| Crystal | Method | Remark | Result |
|---|---|---|---|
| F-43m AlP(110) on Pm-3m LaAlO3(110) | ML-r2SCAN+rVV10 with HSE06 band edges | - | valence band step from LaAlO3 to AlP 3.14 eV |
| Y6WO12(10-11) (R-3)/GaNbO4(110) (C2/m) interface | ML-r2SCAN+rVV10 with HSE06 band edges | - | valence band step from GaNbO4 to Y6WO12 0.50 eV |
| InSe(0001) (P-6m2)/Nd2O2Se(01-11) (P-3m1) interface | ML-r2SCAN+rVV10 with HSE06 band edges | 4f levels left out | valence band step from Nd2O2Se to InSe -0.52 eV |
| CdCN2(01-12) (R-3m)/SiC2N4(110) (Pn-3m) interface, lattice match 4 | ML-r2SCAN+rVV10 with HSE06 band edges | - | valence band step from SiC2N4 to CdCN2 1.13 eV |
| TiO2(112) (I4_1/amd)/BaZnO2(10-12) (P3_121) interface, lattice match 2 | ML-r2SCAN+rVV10 with HSE06 band edges | - | valence band step from BaZnO2 to TiO2 -0.87 eV |
| KBr(100) (Fm-3m)/SrGeTeO6(0001) (P312) interface | ML-r2SCAN+rVV10 with HSE06 band edges | - | valence band step from SrGeTeO6 to KBr 0.60 eV |
| Na2S(111) (Fm-3m)/InAs(110) (F-43m) interface | ML-r2SCAN+rVV10 with HSE06 band edges | - | valence band step from InAs to Na2S -1.18 eV |
| I-42m Zr3GeO8(101) on P63mc AlN(11-20) | ML-r2SCAN+rVV10 with HSE06 band edges | - | valence band step from AlN to Zr3GeO8 -1.46 eV |
| Ag3PO4(110) (P-43n)/KBr(110) (Fm-3m) interface | ML-r2SCAN+rVV10 with HSE06 band edges | - | valence band step from KBr to Ag3PO4 1.18 eV |
| BiInO3(110) (Pna2_1)/CuInSe2(110) (I-42d) interface | ML-r2SCAN+rVV10 with HSE06 band edges | - | valence band step from CuInSe2 to BiInO3 -1.66 eV |
| Fm-3m KI(110) on P-3m1 CaCd2As2(10-11) | ML-r2SCAN+rVV10 with HSE06 band edges | - | valence band step from CaCd2As2 to KI -2.55 eV |
| CaZnF4(001) (I4_1/a)/GeO2(101) (P4_2/mnm) interface, lattice match 2 | ML-r2SCAN+rVV10 with HSE06 band edges | - | valence band step from GeO2 to CaZnF4 -2.21 eV |
| Fm-3m LiF(100) on R-3c InF3(01-12) | ML-r2SCAN+rVV10 with HSE06 band edges | - | valence band step from InF3 to LiF 1.46 eV |
| Ca3GeO(001) (Imma)/NiTiO3(0001) (R-3) interface | ML-r2SCAN+rVV10 with HSE06 band edges | - | valence band step from NiTiO3 to Ca3GeO 3.93 eV |
| I-42d SiO2(110) on P-3m1 Ge2Sb2Te5(0001) | ML-r2SCAN+rVV10 with HSE06 band edges | - | valence band step from Ge2Sb2Te5 to SiO2 -4.24 eV |
| F-43m AlP(110) on P42/nmc HfO2(001) | ML-r2SCAN+rVV10 with HSE06 band edges | - | valence band step from HfO2 to AlP 3.30 eV |